| Crystal | Space group | Theory | Ideal PCE at 0.5 μm absorber thickness (direct transitions only) [%] |
|---|---|---|---|
| KLi3Np4H8I32 | P-1 | ML-r2SCAN+rVV10 shifted to the HSE06 gap | 27.0 |
| Sr2YReO6 | P21/c | ML-r2SCAN shifted to the HSE06 gap | 22.1 |
| Li5SbS4Br2 | Amm2 | ML-r2SCAN+rVV10 shifted to the HSE06 gap | 1.1 |
| CuMg4O5 | P-1 | ML-r2SCAN+U shifted to the HSE06 gap | 0.5 |